# Learned estimates of DFT results (not calculations)

Na$_{10}$Be$_4$Ge$_4$O$_{17}$ [P$\bar{4}$3m, #215] | ML-r2SCAN meta-GGA | elastic constant (C11): 119 GPa
Ca$_2$GaRuO$_6$ [P2$_1$/c, #14] | ML-r2SCAN meta-GGA | elastic constant (C11): 293 GPa
ZnGa2Te4 [I-4] | ML-r2SCAN+rVV10 and r2SCAN | elastic constant (C11): 57 GPa
Y3CoRh2 [P4/mmm] | ML-r2SCAN meta-GGA | elastic constant (C11): 165 GPa
MgYIrAl [P2$_1$/c, #14] | ML-r2SCAN meta-GGA | elastic constant (C11): 131 GPa
CaBe$_4$Sn$_2$ [I4/mcm, #140] | ML-r2SCAN meta-GGA | elastic constant (C11): 128 GPa
MnAl$_{10}$Co$_2$Cu$_2$Ru$_8$ [Pmmm, #47] | ML-r2SCAN meta-GGA | elastic constant (C11): 350 GPa
GdCr$_{16}$O$_{44}$ [P1, #1] | ML-r2SCAN+U | elastic constant (C11): 54 GPa
Ag$_{14}$Hg$_7$RuSi$_6$O$_{28}$ [C2, #5] | ML-r2SCAN+U | elastic constant (C11): 112 GPa
YSeF [P6$_3$mc, #186] | ML-r2SCAN+rVV10 | elastic constant (C11): 122 GPa
LiMgCu [P-62m] | ML-r2SCAN meta-GGA | elastic constant (C11): 78 GPa
Nb6AuSb [Pm-3] | ML-r2SCAN meta-GGA | elastic constant (C11): 302 GPa
BaMgZnF$_6$ [P$\bar{3}$1c, #163] | ML-r2SCAN meta-GGA | elastic constant (C11): 102 GPa
Zr7Cu2GeBi2Sb [F222] | ML-r2SCAN meta-GGA | elastic constant (C11): 208 GPa
Sc$_5$CoIrW$_7$ [F222, #22] | ML-r2SCAN meta-GGA | elastic constant (C11): 282 GPa
In$_8$Bi$_5$Se$_{10}$ [C2/m, #12] | ML-r2SCAN+rVV10 | elastic constant (C11): 54 GPa
Bi2Sr2Au3 [Pmm2] | ML-r2SCAN meta-GGA | elastic constant (C11): 81 GPa
B$_2$NiZrO$_6$ [P2$_1$/c, #14] | ML-r2SCAN+U | elastic constant (C11): 328 GPa
K$_2$YF$_5$ [Pnma, #62] | ML-r2SCAN meta-GGA | elastic constant (C11): 72 GPa
LaZn$_4$ [I4/mmm, #139] | ML-r2SCAN+rVV10 | elastic constant (C11): 130 GPa
Heusler TmCu₂In | ML-r2SCAN meta-GGA | elastic constant (C11): 143 GPa
CdAl$_4$Sb$_4$Se [R3m, #160] | ML-r2SCAN+rVV10 | elastic constant (C11): 102 GPa
SrCoMnN$_2$ [C2/m, #12] | ML-r2SCAN meta-GGA | elastic constant (C11): 135 GPa
Ir$_2$TiGa [Pmmn, #59] | ML-r2SCAN meta-GGA | elastic constant (C11): 404 GPa
Pt$_2$TiP [Pmmn, #59] | ML-r2SCAN meta-GGA | elastic constant (C11): 279 GPa
AuRh$_2$Zn [P4/mmm, #123] | ML-r2SCAN meta-GGA | elastic constant (C11): 271 GPa
Co2Ag [P-3m1] | ML-r2SCAN meta-GGA | elastic constant (C11): 274 GPa
Zr3IrZn3Ge2 [P-62m] | ML-r2SCAN meta-GGA | elastic constant (C11): 219 GPa
MgNi$_2$SbO$_6$ [R3, #146] | ML-r2SCAN+U | elastic constant (C11): 304 GPa
Ga$_5$Mg$_2$ [Ibam, #72] | ML-r2SCAN meta-GGA | elastic constant (C11): 87 GPa
Y2Pd2Ge [Fdd2] | ML-r2SCAN meta-GGA | elastic constant (C11): 144 GPa
MnCuAu$_5$ [P4/mmm, #123] | ML-r2SCAN meta-GGA | elastic constant (C11): 169 GPa